Neural-network predictions for known or invented materials:

Q: What does ML-r²SCAN give for rubidium lanthanum tungstate (RbLaW$_{2}$O$_{8}$) (I-4)?
A: The effective hole mass along the crystallographic c axis is 11.7 m0.

Task: estimate the ML-r²SCAN result for PtTl$_{3}$Rb$_{3}$O$_{8}$ (C222$_{1}$).
Answer: effective hole mass along the crystallographic c axis 4.3 m0

Task: estimate the ML-r²SCAN result for CsZnP3O9 (R3).
Answer: effective hole mass along the crystallographic c axis 7.2 m0

Q: What does ML-r2SCAN+rVV10 give for GdYTl$_{2}$S$_{4}$ (P-3m1)?
A: The effective hole mass along the crystallographic c axis is 0.244 m0.

Task: estimate the ML-r2SCAN+rVV10 result for ZrInAgS$_{3}$ (P2$_{1}$/m).
Answer: effective hole mass along the crystallographic c axis 0.70 m0

Task: estimate the ML-r²SCAN result for Ca2B2Se5 (Cmc21).
Answer: effective hole mass along the crystallographic c axis 1.07 m0

Task: estimate the ML-r2SCAN+rVV10 result for ZrW2O8 (P-3m1).
Answer: effective hole mass along the crystallographic c axis 5.7 m0

Q: What does ML-r2SCAN+U give for VCaO$_{3}$ (P4/mbm)?
A: The effective hole mass along the crystallographic c axis is 3.9 m0.